Surrogate-model predictions

Calculations on a single Ga atom replacing C as a nearest neighbour of an extra Co atom between lattice sites in 3C-SiC with estimated HSE06 yield a binding energy for Ga_C(0) + Co_i(+2) → Ga_C–Co_i(+2) of 0.97 eV.

Calculations on the C_O-V_O pair with charge 0 in litharge-type SnO with surrogate r2SCAN yield an energy barrier for diffusion (excluding formation) of 1.48 eV.

With ML-HSE06, we obtain for an interstitial Li atom directly beside the Ga vacancy in wurtzite GaN a E_B (neutral) of 3.62 eV.

With ML-estimated HSE06, we obtain for B on Al's site next to Y on Al's site in α-Al2O3 a binding energy with the Fermi level at the conduction band's bottom of 1.12 eV.

Calculations on Cr at an interstitial site paired with a single Ni interstitial at nearest-neighbour distance in monoclinic ZrO2 (P21/c) with estimated HSE06 (remark: shallow levels aren't counted) yield a thermodynamic charge transition level (+6/+5) from the valence band of 0.49 eV.

Calculations on a vacancy of O next to interstitial Mn in monoclinic HfO2 (P21/c) with surrogate HSE06 (remark: shallow levels aren't counted) yield a +3/+2 level relative to the VBM of 2.77 eV.

Calculations on the Fe_i defect as a nearest neighbour of interstitial Li in cubic InP (F-43m) with surrogate HSE06 (remark: shallow levels aren't counted) yield a +2/+1 charge-state transition energy above the VBM of 0.63 eV.

With estimated HSE06, we obtain for the Ga-on-Mg substitution adjacent to Re on the Mg sublattice in rock-salt MgO (remark: shallow levels aren't counted) a +4/+3 thermodynamic level (from VBM) of 1.74 eV.

With surrogate HSE06, we obtain for N substituting for Si next to a Cu interstitial in c-Si a binding energy (positive if they attract) (N_Si(-1) + Cu_i(+1) → N_Si–Cu_i(0)) of 1.51 eV.

Calculations on interstitially diffusing Se carrying total charge 0 in GeO2 (P3121) (α-quartz) with ML-estimated HSE06 yield a migration energy of 1 eV.

With estimated HSE06, we obtain for the Hf vacancy adjacent to the Y_Hf substitutional defect in hafnon (HfSiO4) a binding energy (attraction positive) for Y_Hf(-1) + v_Hf(+2) → Y_Hf–v_Hf(+1) of 0.45 eV.

Calculations on the vanadium interstitial complexed with yttrium substituting for silicon in beta-Si3N4 with ML-estimated HSE yield a binding energy (positive if they attract) (Y_Si(-1) + vanadium_i(-1) → Y_Si–vanadium_i(-2)) of 0.11 eV.

With ML-estimated HSE06, we obtain for mobile interstitial S, q = 0 in ZnTe (zinc-blende) an energy barrier for diffusion (excluding formation) of 0.76 eV.

Calculations on the Sc_Al-Sn_Al pair in wurtzite AlN with ML-predicted HSE06 yield a binding energy of the complex formed via Sc_Al(0) + Sn_Al(-1) → Sc_Al–Sn_Al(-1) of 0.31 eV.

With surrogate HSE06, we obtain for an iron atom occupying a titanium site beside a calcium atom occupying a strontium site in tetragonal SrTiO3 an equilibrium binding energy at the conduction band's bottom of -0.1 eV.

Calculations on P occupying one F site with a single Ca vacancy as its nearest neighbour in fluorite CaF2 with ML-estimated HSE06 (remark: shallow levels aren't counted) yield a transition level above valence band (+1/0) of 3.56 eV.

Calculations on the C_O-K_Zn pair in zincite (ZnO) with estimated HSE06 (remark: shallow levels aren't counted) yield a transition level above valence band (+1/0) of 1.6 eV.

Calculations on the Mg_Si–V_Si complex in fluorite-type NiSi2 with ML-estimated r2SCAN yield a kinetic barrier to long-range diffusion of 2.2 eV.

Calculations on a defect pair of substitutional Ge on the La site and a vanadium interstitial in hexagonal La$_2$O$_3$ (P$\bar{3}$m1) with surrogate HSE06 (remark: shallow levels aren't counted) yield a transition level above valence band (-3/-4) of 5.01 eV.

Calculations on substitutional indium on the zirconium sublattice next to a Mg_Hf substitution in Hf0.5Zr0.5O2 in hafnia's polar orthorhombic form, with Hf and Zr in alternate (001) planes with ML-HSE06 yield a complex binding energy, In_Zr(-1) + Mg_Hf(0) → In_Zr–Mg_Hf(-1) of 0.65 eV.

Calculations on interstitial Be adjacent to a single O vacancy in rutile SnO2 with estimated HSE06 yield a binding energy (positive if they attract) (v_O(+2) + Be_i(+2) → v_O–Be_i(+4)) of -1.31 eV.

Calculations on an extra H atom between lattice sites and the Mn_i defect on neighbouring sites in zinc-blende BAs with ML-predicted HSE06 (remark: shallow levels aren't counted) yield a transition level above valence band (+1/0) of 0.22 eV.

Calculations on Y migration by the interstitial mechanism in Sc2O3 (Ia-3) (bixbyite, charge +3) with ML-HSE06 yield a hopping barrier for long-range diffusion of 2.09 eV.

Calculations on Nb on Cu's site next to interstitial Co in cuprite Cu2O with surrogate HSE06 yield a stabilization energy of the pair in Nb_Cu(+1) + Co_i(0) → Nb_Cu–Co_i(+1) of 0.8 eV.